Properties predicted by machine learning for possibly hypothetical materials (not first-principles results)

With ML-r2SCAN+rVV10 with HSE06 band edges, we obtain for a CdZnTe$_{2}$(001) [zincblende (100)]/tetragonal BaTiO$_{3}$(100) junction a valence offset (film less substrate) of 2.78 eV.
With ML-r2SCAN+rVV10 with HSE06 band edges, we obtain for Fm-3m LiF(100) on R-3m KLaS2(0001), fit 3 a valence offset (film less substrate) of -6.08 eV.
With ML-r2SCAN+rVV10 with HSE06 band edges, we obtain for a CdTe(100)/BaZnO$_{2}$(01$\bar{1}$2) junction a valence offset (film less substrate) of 1.41 eV.
With ML-r2SCAN+rVV10 with HSE06 band edges, we obtain for a CuAlSe$_{2}$(110)/Li$_{2}$S(110) junction a valence offset (film less substrate) of 1.62 eV.